Machine-learning estimates for materials that may not exist.

[ML-r²SCAN] amorphous B67Ni24Al9 oxide (remark: a learned potential made the glass): low-frequency dielectric constant = 5.24
[ML-r²SCAN] amorphous Hf77Si19Ti4 oxide (remark: a learned potential made the glass): low-frequency dielectric constant = 15.3